ML-r²SCAN gives Zn2RhGe2 (C2/m) an interband imaginary permittivity ε″ at 1.5 eV of 28.9.
ML-r²SCAN gives Al2Ir2MgSc (P-3m1) an interband imaginary permittivity ε″ at 1.5 eV of 24.8.
ML-r²SCAN gives ZnGa2Ca4 (R-3m) an interband imaginary permittivity ε″ at 1.5 eV of 16.9.
ML-r²SCAN gives Ca6Sn2ON (Fm-3m) an interband imaginary permittivity ε″ at 1.5 eV of 1.26.